# Output of a DFT surrogate for materials that may not exist

ML-r²SCAN+rVV10 run on film of Ag(100) on TmIn₃(110) (remark: this method failed a lab check) finished: work of separation (WoS) = 1.94 J/m^2
ML-r2SCAN run on Mg2SiMoW3N10 (I4/mmm) finished: estimated band gap = 0.00 eV
ML-HSE06+SOC run on MgS/GaP₀.₅As₀.₅, (001) orientation, at the in-plane lattice constant of GaAs (remark: this method failed a lab check) finished: valence-band offset (MgS minus GaAs₀.₅P₀.₅) = -2.28 eV
ML-r²SCAN+rVV10 run on orthorhombic TiSi₂AsPS₂ (Pnma, #62) finished: bulk modulus B0 = 39.3 GPa
ML-r²SCAN+rVV10, quasi-harmonic to first order run on orthorhombic Mg₂HgSeS₂ (Cmc2₁, #36) finished: r²SCAN orientation-averaged coefficient of linear thermal expansion at 300 K = 4.3 ppm/K
ML-r²SCAN with HSE06 band edges run on trigonal SiC (P3m1, #156), substitutional Te impurity at the Si site (TeSi), at the chemical potential limit most favorable to the defect (remark: further charges may be stable) finished: defect formation energy E^f for a mid-gap Fermi level = 5.32 eV
ML-PBEsol+U run on monoclinic Gd₅Os₂RuPtO₁₆ (C2/m, #12) finished: total (electronic + ionic) dielectric constant = 25.6
an ML model of the study of adsorption in HSE06+D4 (starting from r²SCAN+rVV10's structures) run on orthorhombic CuCr₃TeS₄ (Pna2₁, #33), (100) surface plane finished: adsorption energy of sulfur from HSE06 with the D4 dispersion correction = -0.36 eV